| Compound | Functional | Remark | Ideal work of separation [J m-2] |
|---|---|---|---|
| Pm-3m MgPd (111) grown on F-43m YPtSb (110) | ML-r2SCAN+rVV10 | this method failed a lab check | 2.3 |
| P6_3/mmc WSe2 (0001) grown on Cmc2_1 Cs2Se3 (110) | ML-r2SCAN+rVV10 | this method failed a lab check | 0.2 |
| Fm-3m Ag(110) on Cmcm BaZnOS(010) | ML-r2SCAN+rVV10 | this method failed a lab check | 0.7 |
| Fm-3m Na2S (110) grown on P4_12_12 MgAs4 (101) | ML-r2SCAN+rVV10 | this method failed a lab check | 0.7 |
| P6/mmm LaZn5 (10-10) grown on R3c LiTaO3 (11-20) | ML-r2SCAN+rVV10 | this method failed a lab check | 1.6 |
| Fd-3m ZnRh2O4 (110) grown on Fd-3m Si (111), lattice match 4 | ML-r2SCAN+rVV10 | this method failed a lab check | 3.6 |
| P6_3/mmc Cr2AlC (0001) grown on Fm-3m CaF2 (110) | ML-r2SCAN+rVV10 | this method failed a lab check | 0.7 |
| Fm-3m KCl (110) grown on F-43m ZnS (100) | ML-r2SCAN+rVV10 | this method failed a lab check | 0.4 |
| P-62m Pd2Si (11-21) grown on P6_3/mmc Ta2GaC (0001), lattice match 2 | ML-r2SCAN+rVV10 | this method failed a lab check | 4.4 |
| I4/mmm ZrAl3 (001) grown on P6_3/mmc BN (0001) | ML-r2SCAN+rVV10 | this method failed a lab check | 0.4 |
| Im-3m W (110) grown on I4/mcm RbN3 (100) | ML-r2SCAN+rVV10 | this method failed a lab check | 1.3 |
| Pnma Bi2S3(100) on Fm-3m BaF2(111) | ML-r2SCAN+rVV10 | this method failed a lab check | 0.3 |